Machine-learning estimates, not calculations

Fm-3m HoTe(100) on P42/mnm SnO2(110) was studied in ML-predicted r2SCAN+rVV10 (remark: this method failed a lab check: work of separation), where its work of separation equals 1.9 J/m². Se(10-10) (P3<sub>1</sub>21) with a CoGa<sub>3</sub>(111) (P4<sub>2</sub>/mnm) overlayer was studied in ML-predicted r2SCAN+rVV10 (remark: this method failed a lab check: work of separation), where its work of separation equals 1.2 J/m². Al(001) on top of LaB<sub>6</sub>(111) was studied in ML-predicted r2SCAN+rVV10 (remark: this method has passed no lab check, and failed one on pairs that react), where its work of separation equals 1.4 J/m². YOF(01-12) (R-3m) with a HfTe<sub>5</sub>(010) (Cmcm) overlayer was studied in ML-predicted r2SCAN+rVV10 (remark: this method failed a lab check: work of separation), where its work of separation equals 0.3 J/m². Ca(001) on OsO2(110) (rutile structure) was studied in ML-predicted r2SCAN+rVV10 (remark: this method has passed no lab check, and failed one on pairs that react), where its work of separation equals 3.3 J/m². Within ML-predicted r2SCAN+rVV10, YGe<sub>3</sub>(010) (Cmcm) with a FeNi<sub>3</sub>(100) (Pm-3m) overlayer is found to have a work of separation of 4.1 J/m². Within ML-predicted r2SCAN+rVV10, P213 PtAl(100) on P-3m1 PtSe2(0001) is found to have a work of separation of 0.9 J/m². Os(0001) on top of SnO(001) was studied in ML-predicted r2SCAN+rVV10 (remark: this method failed a lab check: a work of adhesion's change between two substrates), where its work of separation equals 1.7 J/m². Within ML-predicted r2SCAN+rVV10, YSi(010) (Cmcm) with a TaN(10-10) (P-6m2) overlayer is found to have a work of separation of 2.2 J/m². ZrTe<sub>2</sub>(0001) (P-3m1) with an AcH<sub>2</sub>(111) (Fm-3m) overlayer was studied in ML-predicted r2SCAN+rVV10, where its work of separation equals 1.5 J/m². Within ML-predicted r2SCAN+rVV10, Ba<sub>3</sub>V<sub>2</sub>O<sub>8</sub>(01-12) (R-3m) with a Sc<sub>5</sub>Si<sub>3</sub>(10-10) (P6<sub>3</sub>/mcm) overlayer (remark: this method failed a lab check: work of separation) is found to have a work of separation of 1.4 J/m². Within ML-predicted r2SCAN+rVV10, Ti<sub>5</sub>Si<sub>4</sub>(101) (P4<sub>1</sub>2<sub>1</sub>2) with an AuZn(100) (Pm-3m) overlayer is found to have a work of separation of 3 J/m². Within ML-predicted r2SCAN+rVV10, MoSi<sub>2</sub>(110) (I4/mmm) with a Ho(10-10) (P6<sub>3</sub>/mmc) overlayer is found to have a work of separation of 3.4 J/m². Sr<sub>2</sub>ZnN<sub>2</sub>(110) (I4/mmm) with an Os(0001) (P6<sub>3</sub>/mmc) overlayer was studied in ML-predicted r2SCAN+rVV10 (remark: this method failed a lab check: work of separation), where its work of separation equals 1.9 J/m². Within ML-predicted r2SCAN+rVV10, P212121 BeO2H2(011) on F-43m GaAs(111)B is found to have a work of separation of 0.4 J/m². Within ML-predicted r2SCAN+rVV10, LaCuO<sub>2</sub>(01-12) (R-3m) with a MgPd(110) (Pm-3m) overlayer (remark: this method failed a lab check: work of separation) is found to have a work of separation of 1.1 J/m². Within ML-predicted r2SCAN+rVV10, Sn(110) (I4<sub>1</sub>/amd) with a PdAs<sub>2</sub>(110) (Pa-3) overlayer is found to have a work of separation of 1.5 J/m². Within ML-predicted r2SCAN+rVV10, Bi<sub>2</sub>Ir<sub>2</sub>O<sub>7</sub>(111) (Fd-3m) with a Ti<sub>5</sub>Si<sub>3</sub>(0001) (P6<sub>3</sub>/mcm) overlayer is found to have a work of separation of 4.3 J/m². Within ML-predicted r2SCAN+rVV10, Ti(10-11) (P6<sub>3</sub>/mmc) with a Nb<sub>3</sub>Sn(100) (Pm-3n) overlayer is found to have a work of separation of 4.1 J/m². Within ML-predicted r2SCAN+rVV10, Cmcm ScSi(010) on I-42d AgGaTe2(101) (remark: this method failed a lab check: work of separation) is found to have a work of separation of 1.4 J/m². Within ML-predicted r2SCAN+rVV10, BaNiF<sub>6</sub>(10-10) (R-3m) with a Cu(110) (Fm-3m) overlayer (remark: this method failed a lab check: work of separation) is found to have a work of separation of 1.4 J/m². P63/mmc Mg(0001) on P21/c Pd7Se2(10-1) was studied in ML-predicted r2SCAN+rVV10, where its work of separation equals 2.8 J/m². Within ML-predicted r2SCAN+rVV10, Cmcm HfGe2(001) on Pm-3m Ba3SnO(110) is found to have a work of separation of 1.1 J/m². Within ML-predicted r2SCAN+rVV10, CrB(010) (Cmcm) with a Rh(100) (Fm-3m) overlayer is found to have a work of separation of 5.3 J/m².